# Properties predicted by machine learning (not first-principles results)

| crystal | theory | remark | ΔVt [V] |
|---|---|---|---|
| amorphous SiO2/HfO2 with an oxide layer of Ge, at 10.9×10¹⁴ cations/cm² | ML-r2SCAN | a learned potential made the glass; this method failed a lab check; the HfO2 is largely crystalline | -0.06 |